Machine-learning estimates for real and hypothetical materials (not simulated directly):

## Ti11Cu7Bi2O28 (space group R32)
ML-r2SCAN+U+rVV10 results
bulk elastic modulus: 165 GPa